Crystal & Space group & Method & Phonon free energy F$_{ph}$(50 K) [meV/atom] \\
\hline
orthorhombic Cu$_{2}$GeMgO$_{4}$ & #31 & ML-DFT (r2SCAN) & 62.2 \\
triclinic Cr$_{2}$InMnO$_{6}$ & #1 & ML-r2SCAN+U & 71.0 \\
hexagonal Ag$_{3}$C$_{6}$Na$_{5}$NpO$_{24}$Zn$_{3}$ & #183 & ML-DFT (r2SCAN) & 84.8 \\
SrBaAs2 & P-62m & ML-r2SCAN+rVV10 & 20.4 \\
orthorhombic Cu$_{2}$GeNi$_{3}$Te$_{7}$ & #71 & ML-r2SCAN+rVV10 & 23.9 \\
monoclinic As$_{2}$Na$_{2}$S$_{6}$ & #11 & ML-DFT (r2SCAN) & 34.7 \\
triclinic Co$_{2}$Mo$_{6}$Nb$_{3}$O$_{27}$ & #2 & ML-r2SCAN+U & 71.7 \\
triclinic C$_{9}$H$_{10}$NO$_{9}$Sm & #2 & ML-DFT (r2SCAN) & 185.1 \\